- Al1 As2 Cs1 S1 Se4 in P1, No. 1: ML-r2SCAN meta-GGA effective mass of holes 2.28 m_e
- Zr9Co2Ge2S7O21 in Fd-3m: ML-r2SCAN meta-GGA r2SCAN electronic dielectric constant 6.45
- Co9 Cu1 Sc6 Ta2 Zr2 in C2/m, No. 12: ML-r2SCAN meta-GGA plasma energy 2.72 eV
- Ga3Mg2In9 in Immm, (011) surface: ML-r2SCAN meta-GGA surface energy per unit area 0.44 J/m^2
- zinc scandium telluride Zn₅Sc₂Te₈ in P2, No. 3, (0 1 1) surface: ML-r2SCAN+rVV10 surface energy per unit area 0.44 J/m^2
- Ta3Al on amorphous HfSiO4: ML-r2SCAN meta-GGA (remark: a learned potential made the glass; this method failed a lab check) effective workfunction Φ_eff 4.06 eV
- amorphous lutetium-germanium-arsenic-antimony (57 at.% Lu, 20 at.% Ge, 13 at.% As and 10 at.% Sb): ML-r2SCAN meta-GGA (remark: a learned potential made the glass) dielectric constant κ (static) 17.6
- AlSc on a-HfSiO₄: ML-r2SCAN meta-GGA (remark: a learned potential made the glass; this method failed a lab check) effective workfunction Φ_eff 3.74 eV
- BaCa2Mg6Ag5Au2 in C2/m: ML-r2SCAN meta-GGA shear modulus G 18.3 GPa
- P21/c Ba3P14(010) on C2/c BiVO4(11-1): ML-r2SCAN+rVV10 with HSE06 band edges valence band step from the substrate to the film 1.46 eV
- barium magnesium fluoride Ba₂Mg₃F₁₀ in C2/m, No. 12, S-on-F substitution, in the growth limit that most favours this defect: ML-r2SCAN with HSE06 band edges (remark: further charges may be stable) formation energy with the Fermi level at midgap 2.95 eV
- Mn2Rh3Sb in P-3m1: ML-r2SCAN meta-GGA estimated band gap 0.00 eV
- Cl2 Lu1 Sc1 Se2 in Pmm2, No. 25: ML-r2SCAN+rVV10 formation energy -2.26 eV per atom
- sillenite Bi₁₂TiO₂₀, neutral Bi monovacancy, in the bismuth-rich limit: ML-r2SCAN meta-GGA energy of formation 5.49 eV
- AgCuZnSiTe4 in I-4, C on Si's site: ML-HSE06 hybrid DFT (remark: further charges may be stable) transition level ε(+/0) measured from the VBM 0.01 eV
- MnSnO3 in P63cm: ML-r2SCAN+U conduction-band effective mass 0.30 m_e
- lithium gallium silver telluride Li₃GaAg₁₁Te₅ in P2₁/m, No. 11: ML-r2SCAN meta-GGA (remark: without LO-TO splitting) highest phonon wavenumber at q = 0 (without LO–TO splitting) 272 cm^-1
- potassium platinum antimonide KPtSb₂ in Cmcm, No. 63: ML-r2SCAN+rVV10 formation energy -0.53 eV per atom
- cesium platinum sulfide Cs₂PtS₁₅ in Cc, No. 9: ML-HSE06 hybrid DFT estimated band gap 2.66 eV
- As1 B1 Mg4 Se4 (3 1 -1) surface in Cm, No. 8, from the bulk band edges: ML-HSE06 hybrid DFT ionization energy 5.59 eV
- PbZr₀.₂₅Hf₀.₇₅O₃/AgTa₀.₂₅Sb₀.₇₅O₃ heterojunction, (001) orientation, at the in-plane lattice constant of SrGeO₃: an ML model of a dielectric-dependent hybrid + SOC (remark: this method failed a lab check) conduction band step from the first layer to the second layer -1.11 eV
- amorphous Nb91Bi9 oxide: ML-r2SCAN meta-GGA (remark: a learned potential made the glass) dielectric constant κ (static) 25.2
- NbRh₃(100) on top of TiCoSb(100): ML-r2SCAN+rVV10 with HSE06 band edges (remark: this method failed a lab check) φBn 0.63 eV
- copper tungsten fluoride CuWF₈ in Pnma, No. 62: ML-r2SCAN+rVV10 effective mass of holes 22.9 m_e
- MnNb2SiGeRh6 in P-4m2, (210) surface: ML-r2SCAN meta-GGA surface energy per unit area 2.11 J/m^2
- Y3Te2Se in C2/m: ML-optB86b-vdW formation energy -1.58 eV per atom
- double-layer SnBi₂Te₄: ML-r2SCAN+rVV10 (remark: this method failed a lab check) work of separation W_sep 0.310 J/m^2
- P21/m HfS3(001) on Pm-3m BaZrO3(110): ML-r2SCAN+rVV10 with HSE06 band edges valence band step from the substrate to the film 0.30 eV
- β-Ga₂O₃/β-AlGaO₃ heterojunction, (−201) orientation, at the in-plane lattice constant of β-Ga₂O₃: an ML model of a dielectric-dependent hybrid + SOC (remark: this method failed a lab check) valence band step from the second layer to the first layer 0.18 eV
- cesium sodium bromide CsNaBr₃ in P-3, No. 147, H interstitial: ML-r2SCAN+rVV10 with HSE06 band edges (remark: further charges may be stable) transition level ε(0/-) measured from the VBM 1.81 eV
- amorphous Al₃₀.₃Si₆.₁Ti₁.₉O₆₁.₆: an ML model of a learned potential ρ 2.84 g/cm3
- Ca5 Ge1 Te6 in C2/m, No. 12: ML-HSE06 hybrid DFT clamped-ion dielectric permittivity ε(∞) 7.18